Estimates, from a fitted model

Columns: ML-estimated fundamental band gap [eV]; ML-estimated volume modulus [GPa]; ML-estimated static dielectric constant; ML-estimated Debye temperature θ_D [K]; ML-estimated total thermal conductivity [W/(m K)]
NaGaC₄N₄ 6.72 14.7 3.19 170 3.30
AlKGeSe₄ 2.53 19.2 8.4 188 1.08
AgBi₃S₄.₉₉Te₀.₀₁ 0.80 43.7 67 176 0.66
LaF₀.₇₅H₂.₂₅ 2.86 59 16.1 363 3.47
Mg₂Se₄Sn 1.77 42.9 11.2 243 1.33
Nd₂S₁.₈₃Se₁.₁₇ 2.43 72 16.9 273 2.12
Ca0.05La0.95InO3 4.23 155 24.7 411 3.58
Cd₂MnScTe₄ 1.19 38.4 16.5 175 1.05
BiSeCl (bismuth selenide chloride) 1.52 30.0 37.4 149 0.98
CeNa₂N₂ (#164) 1.79 74 19.2 413 6.4
Ag₃NbSe₄ 2.05 23.1 5.9 159 0.99
Ga₁.₉₄In₀.₀₆AgS₃.₅ 2.82 53 8.8 267 1.18
Ca₃O₇Sn₂ 4.64 147 13.6 526 3.68
Ag₀.₀₈Cu₁.₉₈Ge₀.₅₇Se₄Si₀.₄₁Zn₁.₀₂ 1.58 69 10.9 264 1.57
Pr₀.₁₈Sc₀.₈₂VO₄ 3.30 140 14.4 464 5.1
V₂Nb₂BaO₁₁ 2.09 63 26.5 378 2.17
Zn₀.₉₅Ni₀.₀₅O 3.31 143 8.6 422 17.9
Hg₂.₇₆Zn₀.₂₄Se₂Te 0.27 52 20.3 146 0.64
In₂La₆SiSe₁₄ 1.99 53 17.0 222 0.65
ordered Hg₀.₂₅Cd₀.₅Zn₀.₂₅Se 1.15 53 11.9 186 1.18
Cu₂Mn₀.₉Co₀.₁GeS₄ (#121) 2.14 80 10.1 314 2.53
TaAgS2O7 3.62 39.0 16.6 307 1.45
NdNaSe₂O₆ 4.70 48.5 9.8 309 1.46
Si₀.₁Sn₀.₉Se₂ 1.27 29.9 16.4 174 2.56
PrCsGeS₄ 3.29 23.7 11.2 197 0.88
Tl6Se0.95O0.05I4 1.86 15.7 21.8 93.6 0.279
Ce₂.₈La₀.₂Ag₀.₈₁SnS₇ 1.91 62 15.8 262 0.90
Co0.3Sr4.7B3O9F 4.04 91 9.7 419 1.69
LiGa0.3In0.7S2 3.53 43.2 7.9 305 4.16
Li₀.₈₇Ag₀.₁₃InSe₂ 2.03 35.1 10.7 212 2.18
Al₂HfNa₆SeS₇ 3.06 31.0 9.5 267 0.91
Ca3Mn1.3Ru0.7O7 1.02 142 18.4 504 2.39